Estimated by a model fitted to DFT

When the V(110)/Ta-terminated Ta2N(0001) interface is calculated with surrogate r²SCAN+rVV10 (remark: this method has passed no lab check, and failed one on pairs that react), the ideal work of separation (W_sep) is 5.6 J/m^2.

When Fm-3m Al(110) on Pm-3m TiIr3(100) is calculated with surrogate r²SCAN+rVV10, the separation work is 5.6 J/m^2.

We ran surrogate r²SCAN+rVV10 on a fcc Ni(100)/hexagonal CaAgAs(0001) stack (remark: this method failed a lab check: work of separation) and found that its separation work is 1.4 J/m^2.

We ran surrogate r²SCAN+rVV10 on I-43d Y2C3(100) on C2/m AlNbO4(001) (remark: this method failed a lab check: work of separation) and found that its separation work is 1.5 J/m^2.

When a trigonal Ag2F(01-11)/tetragonal CoPt(001) stack is calculated with surrogate r²SCAN+rVV10, the separation work is 2 J/m^2.

When a wolframite InNbO4(110)/cubic C(100) stack is calculated with surrogate r²SCAN+rVV10, the separation work is 1.4 J/m^2.

When Im-3m Fe(110) on P4/mmm NbRu(111) is calculated with surrogate r²SCAN+rVV10, the separation work is 4.5 J/m^2.

We ran surrogate r²SCAN+rVV10 on a cubic NiAl(110)/orthorhombic CsPbBr3(010) stack (remark: this method failed a lab check: work of separation) and found that its separation work is 0.6 J/m^2.